Learned estimates of DFT results for real and hypothetical materials (not simulated directly):

| Formula | Space group | Theory | Result |
|---|---|---|---|
| Hf$_{6}$CoP$_{2}$ | P$\bar{6}$2m | ML-r²SCAN | Debye temp. 342 K |
| BaCa$_{3}$Pd$_{4}$ | Pm | ML-r²SCAN | speed of sound (longitudinal) 3.58 km s⁻¹ |